Estimates for ideal, clean interfaces

ML-estimated r2SCAN+rVV10 predicts that orthorhombic PtGe(001) grown on cubic MgTe2(100) (remark: this method failed a lab check: work of separation) has a work of separation W_sep of 0.8 J/m².